Estimated by a model fitted to DFT

hexagonal BaAgSb (10-10) covered by half-Heusler NbFeSb (110) by surrogate r²SCAN+rVV10 => ideal work of separation 1.1 J/m²
rhombohedral CaCN2 (01-12) covered by cubic TiN (100) by surrogate r²SCAN+rVV10 (remark: this method failed a lab check: work of separation) => ideal work of separation 0.8 J/m²